# Output of a DFT surrogate for possibly hypothetical materials (not simulated directly)

With ML-r2SCAN with HSE06 band edges, we obtain for the ScNi₂Ga/O-terminated diamond(100) metal-semiconductor junction (remark: this method failed a lab check) a Φ_Bn of 3.49 eV.

With ML-r2SCAN+rVV10, we obtain for the RbBa₂USe₅ (010) surface in Immm an ionization energy of 4.71 eV.

Calculations on the ZrPd₃/diamond(111) metal-semiconductor junction with ML-r2SCAN with HSE06 band edges (remark: this method failed a lab check) yield a Φ_Bn of 4.21 eV.

With ML-DFT-r2SCAN, we obtain for a neutral Pd vacancy in PdBe2 in Fddd (Pd-rich) a formation energy E_f of 3.16 eV.